Surrogate-model predictions

compound & functional & remark & work of separation [J/m^2] \\
\hline
LaZn$_{5}$(0001)/Ni(100) interface & surrogate r2SCAN+rVV10 & - & 3.8 \\
Ta$_{3}$Al$_{2}$C(110)/B(11$\bar{2}$0) interface & surrogate r2SCAN+rVV10 & this method failed a lab check: work of separation & 4.1 \\
Fe(110) bonded to α-cristobalite-type SiO$_{2}$(111) & surrogate r2SCAN+rVV10 & this method failed a lab check: a work of adhesion's change between two substrates & 1.2 \\
Fd-3m LuRh2(100) on Fd-3m LaRu2(100) & surrogate r2SCAN+rVV10 & - & 4.3 \\
Mo$_{3}$Si(100)/Fe(110) interface & surrogate r2SCAN+rVV10 & - & 4.5 \\
Rb$_{2}$O(110)/cubic CdS(110) interface & surrogate r2SCAN+rVV10 & - & 0.9 \\
GaSb(110)/BeSiN$_{2}$(100) interface & surrogate r2SCAN+rVV10 & - & 1.3 \\
Pm-3m YMg(110) on Fm-3m Al(111) & surrogate r2SCAN+rVV10 & - & 2.2 \\
TiSi$_{2}$(111) [Fddd]/TaAs(103) interface & surrogate r2SCAN+rVV10 & - & 1.7 \\
Fe(110)/Mo$_{3}$Si(110) interface & surrogate r2SCAN+rVV10 & - & 4.8 \\
Pm-3m ScPd3(110) on P4/mbm Hf3Si2(100) & surrogate r2SCAN+rVV10 & - & 4.5 \\
Sn(100) bonded to B-ended TaB$_{2}$(0001) & surrogate r2SCAN+rVV10 & this method has passed no lab check, and failed one on pairs that react & 1.5 \\
P63/mmc NiSb(10-11) on P21/c NdS2(100) & surrogate r2SCAN+rVV10 & this method failed a lab check: work of separation & 1.4 \\
Fm-3m LaS(100) on Fm-3m BaS(100) & surrogate r2SCAN+rVV10 & this method failed a lab check: work of separation & 0.5 \\
HoTl(111)/Ga(001) interface & surrogate r2SCAN+rVV10 & - & 2.1 \\
Ac(111)/tetragonal MoO$_{2}$(001) interface & surrogate r2SCAN+rVV10 & - & 2.5 \\
P63/mmc Ho(0001) on R-3m KYS2(10-14) & surrogate r2SCAN+rVV10 & this method failed a lab check: work of separation & 1 \\
Mo$_{3}$Te$_{4}$(01$\bar{1}$2)/YZn(100) interface & surrogate r2SCAN+rVV10 & - & 1.9 \\
PdCoO$_{2}$(0001)/ε-GaSe(0001) interface & surrogate r2SCAN+rVV10 & this method failed a lab check: work of separation & 1.8 \\
Ti$_{2}$O(01$\bar{1}$1)/KAuO$_{2}$(001) interface & surrogate r2SCAN+rVV10 & this method failed a lab check: work of separation & 0.2 \\
Im-3m Nb(100) on P4/mmm TiAl(110) & surrogate r2SCAN+rVV10 & - & 3.6 \\
Sr(001) bonded to Ti-ended Ti$_{3}$AlC$_{2}$(0001) & surrogate r2SCAN+rVV10 & this method has passed no lab check, and failed one on pairs that react & 1.6 \\
Co$_{2}$B(110)/Cs$_{2}$ZrCl$_{6}$(111) interface & surrogate r2SCAN+rVV10 & this method failed a lab check: work of separation & 0.8 \\
RuAl(110) bonded to VSi-ended V$_{3}$Si(001) & surrogate r2SCAN+rVV10 & this method has passed no lab check, and failed one on pairs that react & 4.6 \\